- BaSr3Ga2 [Pmc21]: ML-r²SCAN single-crystal elastic constant C11 34 GPa
- Mg11Al15Co3Pt6 [Cmmm]: ML-r²SCAN smallest intraband plasma frequency 2.74 eV
- SbMg2Zn2 [P21/m]: ML-r²SCAN cohesive energy with SOC 1.93 eV per atom
- cubic RuTl<sub>2</sub>Cl<sub>6</sub> [Fm-3m]: ML-r²SCAN+U+rVV10 magnetization M 0.028 Bohr magnetons per atom
- MnCO3 [R-3c]: ML-HSE06 below-gap reflectance 0.072
- tetragonal CuMg<sub>4</sub>Ti<sub>5</sub> [P4/mmm]: ML-r²SCAN inverse volume compressibility 77 GPa
- trigonal Zr<sub>4</sub>Al<sub>2</sub>Ba<sub>3</sub>O<sub>14</sub> [P321], for T = 300 K: ML-r²SCAN median group velocity v<sub>g</sub> of the heat carriers 2.96 km s⁻¹
- cubic MgLiF<sub>3</sub> [Pm-3m]: ML-r²SCAN valence band DOS mass 12.9 m_e
- monoclinic IrCr<sub>2</sub>V<sub>8</sub> [C2/m]: ML-r²SCAN single-crystal elastic constant C13 159 GPa
- tetragonal Ag<sub>4</sub>Sc<sub>4</sub>YSr [I4/m]: ML-r²SCAN RMS Fermi velocity 2.45 ×10⁵ m/s
- orthorhombic Mo<sub>4</sub>Au<sub>4</sub>Ca<sub>3</sub> [Immm]: ML-r²SCAN unscreened intraband plasma energy 3.22 eV
- cubic SiTaS<sub>3</sub> [Pm-3m]: ML-r²SCAN visible light transmittance of a 10 nm film 58.1 %